| crystal | symmetry | case | method | ionisation energy [eV] |
|---|---|---|---|---|
| NpO₈RbV₂ | C2/m, No. 12 | (110)-oriented surface, from the bulk band edges | ML-r2SCAN+U | 6.83 |
| In₃MoO₇ | P2₁, No. 4 | (201̄)-oriented surface, from the bulk band edges | ML-r2SCAN+U | 6.22 |
| BeBiCuS₃ | P2₁/m, No. 11 | (100)-oriented surface, from the bulk band edges | ML-HSE | 4.88 |
| O₁₅Pb₅TiZr₄ | P1, No. 1 | (102)-oriented surface, from the bulk band edges | ML-r²SCAN | 5.48 |